Estimated by a model fitted to DFT

[ML-estimated r2SCAN+rVV10] cubic HfC(100) on hexagonal AuSn(10-10): work of interfacial separation = 1.15 J m⁻²
[ML-estimated r2SCAN+rVV10] hexagonal HfB2(11-20) on trigonal Sc2C(0001): work of interfacial separation = 3.45 J m⁻²
[ML-estimated r2SCAN+rVV10] cubic LuIr2(111) on trigonal SrMg2N2(0001) (remark: this method failed a lab check: work of separation): work of interfacial separation = 1.96 J m⁻²
[ML-estimated r2SCAN+rVV10] cubic TmIn3(100) on cubic CoSi(111): work of interfacial separation = 3.08 J m⁻²
[ML-estimated r2SCAN+rVV10] hexagonal Sc5Si3(10-10) on cubic InSb(110) (remark: this method failed a lab check: work of separation): work of interfacial separation = 1.68 J m⁻²
[ML-estimated r2SCAN+rVV10] orthorhombic WTe2(001) on cubic AlP(110) (remark: this method failed a lab check: work of separation): work of interfacial separation = 0.25 J m⁻²
[ML-estimated r2SCAN+rVV10] orthorhombic IrSi(011) on cubic BaO(100) (remark: this method failed a lab check: work of separation): work of interfacial separation = 1.37 J m⁻²
[ML-estimated r2SCAN+rVV10] hexagonal AuSn(0001) on cubic La(100): work of interfacial separation = 3.23 J m⁻²
[ML-estimated r2SCAN+rVV10] C2/m CuAl(001) on Fm-3m YSb(100): work of interfacial separation = 1.6 J m⁻²
[ML-estimated r2SCAN+rVV10] cubic Li(110) on cubic BeTe(110) (remark: this method failed a lab check: work of separation): work of interfacial separation = 0.88 J m⁻²
[ML-estimated r2SCAN+rVV10] orthorhombic Cu3Ge(100) on orthorhombic CdUO4(010) (remark: this method failed a lab check: work of separation): work of interfacial separation = 0.89 J m⁻²
[ML-estimated r2SCAN+rVV10] tetragonal BiOCl(001) on cubic AgBr(100): work of interfacial separation = 0.52 J m⁻²
[ML-estimated r2SCAN+rVV10] Na(110) on Zr-ended Zr2SnC(0001) (211 MAX structure) (remark: this method has passed no lab check, and failed one on pairs that react): work of separation (WoS) = 1.26 J m⁻²
[ML-estimated r2SCAN+rVV10] tetragonal La2O2Te(102) on orthorhombic SrCaGe(001): work of interfacial separation = 0.75 J m⁻²
[ML-estimated r2SCAN+rVV10] Cmcm V2B3(010) on P63/mmc Tm(0001): work of interfacial separation = 3.64 J m⁻²
[ML-estimated r2SCAN+rVV10] trigonal Ta2C(0001) on rhombohedral RbLuSe2(10-14) (remark: this method failed a lab check: work of separation): work of interfacial separation = 1.15 J m⁻²
[ML-estimated r2SCAN+rVV10] cubic Cs(110) on hexagonal PtSn(10-11): work of interfacial separation = 1.17 J m⁻²
[ML-estimated r2SCAN+rVV10] orthorhombic Y3Ge4(001) on rhombohedral LaCuO3(10-14): work of interfacial separation = 3.37 J m⁻²
[ML-estimated r2SCAN+rVV10] Fdd2 Sr3P4(110) on P213 ZrOS(100): work of interfacial separation = 1.97 J m⁻²
[ML-estimated r2SCAN+rVV10] tetragonal WSi2(110) on cubic ZrB12(111): work of interfacial separation = 4.09 J m⁻²
[ML-estimated r2SCAN+rVV10] hexagonal Nb2AlC(0001) on tetragonal CuBSe2(103) (remark: this method failed a lab check: work of separation): work of interfacial separation = 3.04 J m⁻²
[ML-estimated r2SCAN+rVV10] tetragonal AgAlTe2(103) on hexagonal InGaO3(0001): work of interfacial separation = 1.3 J m⁻²
[ML-estimated r2SCAN+rVV10] orthorhombic BaPdS2(110) on cubic CdS(110): work of interfacial separation = 0.59 J m⁻²
[ML-estimated r2SCAN+rVV10] hexagonal Os(10-10) on tetragonal CoPt(101): work of interfacial separation = 4.41 J m⁻²